Machine-learning estimates, not calculations

With estimated r²SCAN+rVV10, we obtain for Ti₂InN (0001)/Li₂S (110) (remark: this method failed a lab check: work of separation) an ideal work of separation of 1.58 J m⁻². With estimated r²SCAN+rVV10, we obtain for FeCo (110)/cubic HfO₂ (110) (remark: this method failed a lab check: work of separation) an ideal work of separation of 1.61 J m⁻². With estimated r²SCAN+rVV10, we obtain for BaAg₅ (10-10)/Y₂BiO₂ (103) an ideal work of separation of 1 J m⁻². Calculations on PtSi (011)/Tl (10-10) with estimated r²SCAN+rVV10 yield an ideal work of separation of 1.49 J m⁻². Calculations on the Nb (110)–ZrO2-terminated BaZrO₃ (001) interface with estimated r²SCAN+rVV10 (remark: this method failed a lab check: a work of adhesion's change between two substrates) yield an ideal work of separation of 1.75 J m⁻². Calculations on YB₁₂ (111)/Pa (101) with estimated r²SCAN+rVV10 yield an ideal work of separation of 5.33 J m⁻². Calculations on P-6m2 NbN(10-10) on P4/mbm Hf3Ge2(100) with estimated r²SCAN+rVV10 yield an ideal work of separation of 2.56 J m⁻². Calculations on ZrRu (110)/BeAl₂O₄ (010) with estimated r²SCAN+rVV10 (remark: this method failed a lab check: work of separation) yield an ideal work of separation of 1.97 J m⁻². Calculations on NbB₂ (10-11)/Sn (100) with estimated r²SCAN+rVV10 yield an ideal work of separation of 1.6 J m⁻². Calculations on Tm (10-10)/B₆As (01-12) with estimated r²SCAN+rVV10 (remark: this method failed a lab check: work of separation) yield an ideal work of separation of 3.62 J m⁻². Calculations on TaGe₂ (10-10)/TaS₃ (10-2) with estimated r²SCAN+rVV10 yield an ideal work of separation of 1.24 J m⁻². With estimated r²SCAN+rVV10, we obtain for Fe₂B (101)/MnIr (112) an ideal work of separation of 4.12 J m⁻². Calculations on Ru (0001)/CoPt (001) with estimated r²SCAN+rVV10 yield an ideal work of separation of 4.91 J m⁻². Calculations on Na (100)/MnO₂ (110) with estimated r²SCAN+rVV10 (remark: this method failed a lab check: work of separation) yield an ideal work of separation of 1.87 J m⁻². Calculations on Pb (110)/Au (111) with estimated r²SCAN+rVV10 yield an ideal work of separation of 1.59 J m⁻². Calculations on P-3m1 Sc2C(01-11) on I41/a CaMoO4(101) with estimated r²SCAN+rVV10 (remark: this method failed a lab check: work of separation) yield an ideal work of separation of 1.6 J m⁻².